Machine-learning estimates, not calculations

Within surrogate HSE, a pair made of iodine incorporated on the oxygen sublattice and the fluorine interstitial in monoclinic hafnium dioxide (P2_1/c, no. 14) is found to have a binding energy of the complex (isolated defects minus complex) for I_O³⁺ + F_i⁺ ⇌ (I_O-F_i)⁴⁺ of 1.76 eV.

Within surrogate r²SCAN, iodine hopping between interstitial positions in 4H-silicon carbide (-1 charge state) is found to have a migration barrier of 1.38 eV.